Estimated by a model fitted to DFT

Formula & Theory & Remark & Result \\
\hline
orthorhombic InS (010) on cubic AlSb (111)B & surrogate r2SCAN+rVV10 & - & work per unit area to separate the interface into two free surfaces 0.8 J/m2 \\
orthorhombic ZnAs (001) on cubic GeTe (100) & surrogate r2SCAN+rVV10 & - & work per unit area to separate the interface into two free surfaces 0.6 J/m2 \\
Zr(0001) on Mo-ended SrMoO3(001) (cubic perovskite structure) & surrogate r2SCAN+rVV10 & this method has passed no lab check, and failed one on pairs that react & reversible work per unit area to separate the interface into two free surfaces 3.7 J/m2 \\
hexagonal Pt$_2$B (10-10) on cubic NaCl (100) & surrogate r2SCAN+rVV10 & this method failed a lab check: work of separation & work per unit area to separate the interface into two free surfaces 0.4 J/m2 \\
P63/mmc Tb(0001) on R-3 Y6WO12(01-12) & surrogate r2SCAN+rVV10 & this method failed a lab check: work of separation & work per unit area to separate the interface into two free surfaces 2.3 J/m2 \\
pyrite-type PdSb$_2$ (100) on hexagonal CuS (0001) & surrogate r2SCAN+rVV10 & - & work per unit area to separate the interface into two free surfaces 1 J/m2 \\
hexagonal BaAg$_5$ (10-10) on rhombohedral RbNdSe$_2$ (0001) & surrogate r2SCAN+rVV10 & this method failed a lab check: work of separation & work per unit area to separate the interface into two free surfaces 0.5 J/m2 \\
NaCl-type InTe (100) on tetragonal CuGaS$_2$ (110) & surrogate r2SCAN+rVV10 & this method failed a lab check: work of separation & work per unit area to separate the interface into two free surfaces 0.5 J/m2 \\
tetragonal SnO (001) on tetragonal BaMoO$_4$ (001) & surrogate r2SCAN+rVV10 & - & work per unit area to separate the interface into two free surfaces 0.4 J/m2 \\
monoclinic Al$_2$O$_3$ (100) on orthorhombic AgCuS (010) & surrogate r2SCAN+rVV10 & - & work per unit area to separate the interface into two free surfaces 0.3 J/m2 \\
orthorhombic Y$_4$C$_5$ (010) on hexagonal HfB$_2$ (0001) & surrogate r2SCAN+rVV10 & - & work per unit area to separate the interface into two free surfaces 4.4 J/m2 \\
Pm-3m YAg(110) on Fm-3m Ag(100) & surrogate r2SCAN+rVV10 & - & work per unit area to separate the interface into two free surfaces 2.2 J/m2 \\
Sb (0001) deposited on Mo$_2$C (110) & surrogate r2SCAN+rVV10 & this method has passed no lab check, and failed one on pairs that react & reversible work per unit area to separate the interface into two free surfaces 2.2 J/m2 \\
orthorhombic LaRh (010) on tetragonal MnIr (110) & surrogate r2SCAN+rVV10 & - & work per unit area to separate the interface into two free surfaces 2.8 J/m2 \\
hexagonal BaAg$_5$ (11-21) on NaCl-type LaBi (100) & surrogate r2SCAN+rVV10 & - & work per unit area to separate the interface into two free surfaces 1.1 J/m2 \\
Ni (001) deposited on NbB (111) & surrogate r2SCAN+rVV10 & this method has passed no lab check, and failed one on pairs that react & reversible work per unit area to separate the interface into two free surfaces 4.6 J/m2 \\
D88 Ti$_5$Si$_3$ (10-10) on cubic Laves phase YNi$_2$ (100) & surrogate r2SCAN+rVV10 & - & work per unit area to separate the interface into two free surfaces 3.8 J/m2 \\
Mg (0001) deposited on LiCl (110) & surrogate r2SCAN+rVV10 & this method failed a lab check: a work of adhesion's change between two substrates & reversible work per unit area to separate the interface into two free surfaces 0.3 J/m2 \\
P-3m1 Sb2Te(0001) on R-3m Ba3As2O8(0001) & surrogate r2SCAN+rVV10 & this method failed a lab check: work of separation & work per unit area to separate the interface into two free surfaces 0.2 J/m2 \\
cubic AuZn (100) on half-Heusler TmNiSb (100) & surrogate r2SCAN+rVV10 & this method failed a lab check: work of separation & work per unit area to separate the interface into two free surfaces 2.4 J/m2 \\
hexagonal TiSe (10-10) on orthorhombic Cr$_3$C$_2$ (001) & surrogate r2SCAN+rVV10 & - & work per unit area to separate the interface into two free surfaces 2.7 J/m2 \\
Pnma PdGe(011) on Im-3m Ta(110) & surrogate r2SCAN+rVV10 & - & work per unit area to separate the interface into two free surfaces 3.5 J/m2 \\
hexagonal Tm (10-10) on hexagonal Ta$_2$GaC (0001) & surrogate r2SCAN+rVV10 & - & work per unit area to separate the interface into two free surfaces 3.7 J/m2 \\
cubic V$_3$Sn (110) on tetragonal MnIr (110) & surrogate r2SCAN+rVV10 & - & work per unit area to separate the interface into two free surfaces 5 J/m2 \\